Q: What does ML-r2SCAN give for MgPt₆Ga [P4/mmm]?
A: The elastic stiffness C66 is 103.2 GPa.

Task: estimate the ML-r2SCAN+U result for FeGa₂SiO₆ [C2/c].
Answer: elastic stiffness C66 55.4 GPa

Q: What does ML-r2SCAN give for Sr₃Ca₂YPt₉ [Cmcm]?
A: The elastic stiffness C66 is 39.8 GPa.

Q: What does ML-r2SCAN give for HfMnAsN [P4/nmm]?
A: The elastic stiffness C66 is 96.3 GPa.

Task: estimate the ML-r2SCAN result for MoCoRh₆ [C2/m].
Answer: elastic stiffness C66 167.9 GPa

Task: estimate the ML-r2SCAN result for BeIrInSe₄ [P4₁22].
Answer: elastic stiffness C66 33.3 GPa

Q: What does ML-r2SCAN+rVV10 give for CsYCdSe₃ [Cmcm]?
A: The elastic stiffness C66 is 17.0 GPa.

Task: estimate the ML-r2SCAN+U result for MgMnZr₂O₆ [P1].
Answer: elastic stiffness C66 79.0 GPa

Task: estimate the ML-r2SCAN and HSE06 result for Mg₂In₂O₅ [Pna2₁].
Answer: elastic stiffness C66 65.5 GPa

Task: estimate the ML-r2SCAN result for V5S [Cmmm].
Answer: elastic stiffness C66 85.3 GPa

Task: estimate the ML-r2SCAN+rVV10 result for HgIn₆Te₄ [P1̄].
Answer: elastic stiffness C66 11.5 GPa

Task: estimate the ML-r2SCAN result for Ba2Sr3Ga4 [P21/c].
Answer: elastic stiffness C66 14.9 GPa

Q: What does ML-r2SCAN give for SrTiPt [P4/nmm]?
A: The elastic stiffness C66 is 34.3 GPa.

Q: What does ML-r2SCAN give for HfRh₉Al₂ [P4/mmm]?
A: The elastic stiffness C66 is 142.8 GPa.

Q: What does ML-r2SCAN give for AgNb₂O₆ [P2₁/c]?
A: The elastic stiffness C66 is 53.2 GPa.

Task: estimate the ML-r2SCAN result for LaNi₇As₃P₃ [P4/mmm].
Answer: elastic stiffness C66 35.6 GPa